Sc$_5$Sn$_4$ [C2/m] / ML-hybrid DFT (HSE06) / predicted electronic band gap 0.00 eV
CsNaSb [C2/m] / ML-hybrid DFT (HSE06) / predicted electronic band gap 0.58 eV
Tl$_2$Cu$_5$S$_5$ [Cmcm] / ML-hybrid DFT (HSE06) / predicted electronic band gap 0.00 eV
Ti2Se5 [P-3m1] / ML-hybrid DFT (HSE06) / predicted electronic band gap 0.00 eV
C$_{11}$H$_{10}$N$_2$Se [Cc] / ML-hybrid DFT (HSE06) / predicted electronic band gap 3.29 eV
Ba$_4$Al$_6$Te$_{11}$O$_2$ [Cc] / ML-hybrid DFT (HSE06) / predicted electronic band gap 2.68 eV
MgMn5CrAs6O24 [P21/c] / ML-hybrid DFT (HSE06) / predicted electronic band gap 2.98 eV
Rb3CeF6 [Fm-3m] / ML-hybrid DFT (HSE06) / predicted electronic band gap 2.75 eV
Sn$_3$WO$_6$ [C2/c] / ML-hybrid DFT (HSE06) / predicted electronic band gap 2.73 eV
AgMg$_2$GaS$_4$ [Cm] / ML-hybrid DFT (HSE06) / predicted electronic band gap 1.78 eV
Zr$_{26}$H$_{32}$Cl$_4$N$_4$S$_2$Pt [P$\bar{1}$] / ML-hybrid DFT (HSE06) / predicted electronic band gap 0.00 eV
Rb2Sn2(NH3) [P21/c] / ML-hybrid DFT (HSE06) / predicted electronic band gap 1.58 eV